{"compound": "orthorhombic Ba₄SnTe₄S", "space_group": "No. 44", "system": "Rb on the Ba site, in the growth environment that most promotes this defect", "method": "ML-r²SCAN+rVV10 with HSE06 band edges", "remark": "further charges may be stable", "energy of defect formation with the Fermi level at the gap centre [eV]": 0.08}
{"compound": "tetragonal ZnNa₂GeS₄", "space_group": "No. 82", "method": "ML-r2SCAN", "hole effective mass [mₑ]": 1.11}
{"compound": "monoclinic AgNiS₂O₈", "space_group": "No. 12", "method": "ML-r²SCAN+U", "modulus of rigidity [GPa]": 31.1}
{"compound": "rhombohedral Al₃B₄", "space_group": "No. 166", "method": "ML-LDA", "estimated energy gap [eV]": 0.00}